Al3TlIn9Cl21 [Pnma]; ML-r2SCAN+rVV10; effective electron mass in the c direction 1.8 mₑ